Estimated by a model fitted to DFT

m-HfO2, complex formed by interstitial carbon and interstitial chromium (C_i–Cr_i) by ML-estimated DFT-HSE06 (remark: shallow levels aren't counted) → (+5/+2) level relative to the valence band maximum 2.37 eV